Compound, Symmetry, Method, Modulus of rigidity [GPa]
ZnCoS2, "P4/mmm, tetragonal", ML-r2SCAN, 44.4
RbAsO3, "R-3, rhombohedral", ML-r2SCAN, 37.5
Hf4AlC2Se, "P-6m2, hexagonal", ML-r2SCAN, 120
V3MnCo4, "I4mm, tetragonal", ML-r2SCAN, 100
CaYRh4Sn2, "Fm-3m, cubic", ML-r2SCAN, 36.3
Sr2La5MgZnSi3Pd4, "Fmm2, orthorhombic", ML-r2SCAN, 23.4
Zn3In2Te6, "Cm, monoclinic", ML-r2SCAN+rVV10, 19.3
Na6Si2O7, C2/m, ML-r2SCAN, 35.7
Sr2AgIn, "P21/m, monoclinic", ML-r2SCAN, 11.6
Sr3Al, Cmcm, ML-r2SCAN, 10.4
Y6Mg5Sn, "Cmmm, orthorhombic", ML-r2SCAN, 28.2
GdMn12, I4/mmm, ML-PBEsol, 83
YTi10Co3Pt3Au5, "Amm2, orthorhombic", ML-r2SCAN, 55
Y2Zr2SbAs, I4mm, ML-r2SCAN, 50
Y8Sc8Si11Sb11, Imm2, ML-r2SCAN, 51
La2Sc, "Cmcm, orthorhombic", ML-r2SCAN, 18.9
Mo7C3, "Pnma, orthorhombic", ML-r2SCAN, 136
Nb2V2AuC3, "P63/mmc, hexagonal", ML-r2SCAN, 108
KHfTe2, "R-3m, rhombohedral", ML-r2SCAN, 22.3
Zr35NbP7Au7C22, "P63mc, hexagonal", ML-r2SCAN, 102
Rb3Bi2Cl9, "P321, trigonal", ML-r2SCAN+rVV10, 6.7
YUS2, "R-3m, rhombohedral", ML-r2SCAN, 46.7
Nb6Bi13Sb13H8, "Pmm2, orthorhombic", ML-r2SCAN, 24.4
Ca2GeC2, P42/mbc, ML-r2SCAN, 44.0